Estimates, from a fitted model

The ML-estimated direct band gap of Al₀.₁Ga₁.₉O₃ is 5.0 eV.